{"compound": "(001) tetragonal Ca2CoCu2P2O11 surface", "space_group": "I-42d", "method": "ML-r2SCAN", "energy of sulfur adsorption with the regularized-restored SCAN (r²SCAN) functional [eV]": 0.34}
{"compound": "(110) cubic Ti2MnBe surface", "space_group": "Fm-3m", "method": "an ML model of the study of adsorption in HSE06 (starting from r²SCAN's structures)", "ΔE_N* (HSE06) [eV]": -2.73}
{"compound": "(0001) rhombohedral PaMn2Co surface", "space_group": "R-3m", "method": "ML-r2SCAN", "energy of fluorine adsorption with the regularized-restored SCAN (r²SCAN) functional [eV]": -2.24}
{"compound": "(100) cubic NiHfC2 surface", "space_group": "Fd-3m", "method": "ML-BEEF-vdW, on RPBE's structures", "BEEF-vdW nitrogen adsorption energy E_ads [eV]": -0.30}
{"compound": "(0001) hexagonal CAuAl surface", "space_group": "P63/mmc", "method": "ML-r2SCAN", "energy of hydrogen adsorption with the regularized-restored SCAN (r²SCAN) functional [eV]": 0.11}
{"compound": "BaY4Ge5", "space_group": "Cmcm", "system": "(100) surface", "method": "an ML model of the study of adsorption in HSE06+D4 (starting from r²SCAN's structures)", "E_ads(Cl) from HSE06+D4 [eV]": -2.79}
{"compound": "(0001) trigonal Rb2Zr(PO4)2 surface", "space_group": "P-3", "method": "ML-RPBE", "energy of hydrogen adsorption with the revised Perdew–Burke–Ernzerhof (RPBE) functional [eV]": 1.68}
{"compound": "(001) tetragonal Sc2NbN2 surface", "space_group": "P42/mnm", "method": "an ML model of the study of adsorption in HSE06+D4 (starting from r²SCAN's structures)", "H2O adsorption energy (HSE06+D4) [eV]": -1.11}
{"compound": "(10-10) hexagonal AuS surface", "space_group": "P63/mmc", "method": "ML-RPBE", "energy of nitrogen adsorption with the revised Perdew–Burke–Ernzerhof (RPBE) functional [eV]": 2.12}
{"compound": "(121) tetragonal MoCo4 surface", "space_group": "I4/m", "method": "ML-RPBE", "OH adsorption energy (RPBE) [eV]": -0.57}
{"compound": "Co4PdPt3", "space_group": "Im-3m", "system": "(100) surface", "method": "ML-r2SCAN", "CH3 adsorption energy (r2SCAN) [eV]": 0.36}
{"compound": "(11-20) hexagonal ScTaO2 surface", "space_group": "P63/mmc", "method": "ML-r2SCAN", "COOH adsorption energy (r2SCAN) [eV]": -2.59}
{"compound": "(103) tetragonal LuPd2Ge2 surface", "space_group": "I4/mmm", "method": "ML-RPBE", "energy of chlorine adsorption with the revised Perdew–Burke–Ernzerhof (RPBE) functional [eV]": -1.40}
{"compound": "CeInO", "space_group": "P4/nmm", "system": "(102) surface", "method": "ML-RPBE", "energy of nitrogen adsorption with the revised Perdew–Burke–Ernzerhof (RPBE) functional [eV]": -0.39}
{"compound": "Ta13W6Tl", "space_group": "I-4m2", "system": "(110) surface", "method": "ML-RPBE", "energy of oxygen adsorption with the revised Perdew–Burke–Ernzerhof (RPBE) functional [eV]": -2.46}
{"compound": "(001) tetragonal Rh5Se surface", "space_group": "P4/n", "method": "an ML model of the study of adsorption in HSE06+D4 (starting from r²SCAN's structures)", "E_ads(H) from HSE06+D4 [eV]": -0.61}